Rough figures, taken from calculations and perturbed at random.

Result for P_Ge at the a-Ti0.50(Si,Ge)0.50/Si0.5Ge0.5 contact (plane 1, site 2, 2 Ge + 2 Si neighbours, sample 7), approximate HSE06 + spin-orbit coupling level, segregation energy from the bulk: -0.57 eV.
Within the approximate r2SCAN approximation, the binding energy (positive if they attract) (Cl_O(+1) + v_Al(-2) → Cl_O–v_Al(-1)) for Cl on O's site next to a vacancy of Al in alpha-Al2O3 (R-3c) (remark: Cl_O–v_Al can rearrange into a lower defect; v_Al can rearrange into a lower defect) takes the value about 3.17 eV.
If you need the hole barrier from the lower sheet into the upper for a PtS2/WS2 heterobilayer (remark: this method failed a lab check: barrier for holes), approximate r2SCAN+rVV10 with HSE06 band edges gives about 1.24 eV.
As for Pt diffusing interstitially in wurtzite zinc monoxide (q = 0), the migration barrier (within the (0 0 1) plane) with approximate r2SCAN comes out at 1.22 eV.
Property: hole barrier from the first layer into the second; system: Hg0.25Cd0.75S/Zn0.0625Cd0.9375S0.75Se0.25 on InP(110); approximate HSE06 + spin-orbit coupling value: -0.1 eV.
For the valence offset (film less substrate) of orthorhombic Gd3NbO7(100) on a cubic CaF2(110) substrate (remark: 4f levels left out), approximate r2SCAN+rVV10 with HSE06 band edges yields about 3.0 eV.
The approximate r2SCAN result for the upper bound on the migration barrier (within the (0 1 0) plane) of Be diffusing interstitially in ordered ferroelectric Hf0.5Zr0.5O2 (q = +2) is 1.31 eV.
For the electron barrier for a hexagonal WC(10-10) contact on tetragonal InGaAs2(112) [zincblende (110)] (remark: this method failed a lab check: a barrier's change between two metals on one substrate), the approximate r2SCAN+rVV10 with HSE06 band edges value is about -0.07 eV.
Evaluating the lowest energy found relative to the nearest pair (charge -4, 4.02 Å apart) for a Ca atom occupying a Hf lattice site next to a C atom occupying an O lattice site in monoclinic hafnium(IV) oxide (P21/c) with approximate r2SCAN gives about -0.95 eV.
In the approximate r2SCAN (VASP, unrelaxed) description of Sb for Si in the film (site 4, with 7 Ti and 3 Si as neighbours) at a contact of amorphous Ti0.50Si0.50 on Si, sample 3, the shift of the electron barrier is 0.10 eV.
Applied to Co diffusing interstitially in zircon-type hafnium(IV) silicate (q = 0, unpaired electrons: 1), approximate r2SCAN gives the upper bound on the migration barrier (in all three dimensions) as about 2.3 eV.
What does approximate HSE06 give for the binding energy (positive if they attract) (between neutral defects) of Al on In's site next to Mo on In's site in bixbyite In2O3 (Ia-3)? 0.05 eV.
As for CdS1−xTex (x = 0.25)/In0.9375Al0.0625As0.6875P0.3125 grown on GaSb(110) (remark: this method failed a lab check: barrier for electrons), the electron barrier from the first layer into the second with approximate HSE06 + spin-orbit coupling comes out at about -0.56 eV.
For Cu in Pt at 500 K, the segregation energy at the deepest site expected from approximate r2SCAN is about 0.07 eV.
Within approximate PBE0, the transition level above valence band (+2/+1) for a Sc atom occupying a Hf lattice site next to a Sc atom occupying a Hf lattice site in monoclinic hafnium(IV) oxide (P21/c) (remark: the host may rearrange around Sc_Hf–Sc_Hf(+2); the host may rearrange around Sc_Hf–Sc_Hf(+1)) comes to 0.74 eV.
With the approximate HSE06 functional, the metastable transition level above valence band (+2/+1) for a Te-site vacancy next to a Cl atom occupying a Te lattice site in zinc blende cadmium(II) telluride (remark: the host may rearrange around Cl_Te–v_Te(+1)) works out to about 0.57 eV.
For reference, the approximate r2SCAN unrelaxed work of separation for a Ti3Pt/a-HfO2 gate stack (remark: a learned potential made the glass) is about 3.6 J/m².
